Surrogate-model predictions

We ran ML-HSE06 hybrid DFT on a pair made of Si incorporated on the Ga sublattice and a F interstitial in monoclinic gallia (remark: shallow levels aren't counted) and found that its transition level ε(+/0) measured down from the CBM is 3.24 eV.